ML-r2SCAN+rVV10 with HSE06 band edges predicts that the Td-WTe2–single-layer MoSSe (S side down) interface (remark: this method failed a lab check) has an electron barrier of 0.33 eV. ML-r2SCAN predicts that tetragonal Au2 Ga1 Hf1 [I4/mmm, #139] has an estimated band gap of 0.00 eV. ML-r2SCAN+rVV10 predicts that monoclinic Cr2 O6 Y1 Zr1 [P2_1, #4] has a mean electron effective mass of 4.4 electron masses. ML-PBEsol predicts that trigonal Al1 Ni1 Te2(01-11) [P-3m1, #164] has a work function of 4.64 eV.